Machine-learning estimates, not calculations

Q: What does ML-predicted HSE06 hybrid DFT give for the complex formed by a Si dopant on a W site and a S dopant on a Se site in 2H-tungsten(IV) selenide (remark: shallow levels aren't counted)?
A: The transition level above valence band (-1/-2) is 0.78 eV.

Task: estimate the estimated HSE06 hybrid DFT result for the complex formed by a Co interstitial and a Si dopant on a Ce site in ceria (cerium(IV) oxide) [No. 225] (remark: shallow levels aren't counted).
Answer: transition level above valence band (+1/0) 3.12 eV

Task: estimate the ML-estimated HSE06 hybrid DFT result for the complex formed by a Co interstitial and a Si vacancy in diamond cubic elemental silicon [No. 227] (remark: shallow levels aren't counted).
Answer: transition level above valence band (0/-1) 0.68 eV

Task: estimate the ML-predicted HSE06 hybrid DFT result for the complex formed by a Zn dopant on an Al site and a Nb dopant on an Al site in zinc-blende aluminium arsenide (remark: shallow levels aren't counted).
Answer: transition level above valence band (+1/0) 0.92 eV